{"compound": "CoNbS5", "space_group": "P21/m", "method": "ML-r2SCAN+rVV10", "remark": "without LO-TO splitting", "top optical phonon [cm⁻¹]": 540}
{"compound": "hexagonal CaGaIr5", "space_group": "No. 191", "method": "ML-r2SCAN meta-GGA", "energy of formation [eV per atom]": -0.27}
{"compound": "triclinic B4S7SeTi", "space_group": "No. 2", "system": "F substitutional on Se", "method": "ML-r2SCAN+rVV10 with HSE06 band edges", "remark": "further charges may be stable", "transition level above valence band (+1/0) [eV]": 0.82}
{"compound": "rhombohedral CuO2W4", "space_group": "No. 166", "system": "(10-17) slab", "method": "ML-r2SCAN meta-GGA", "work function [eV]": 4.65}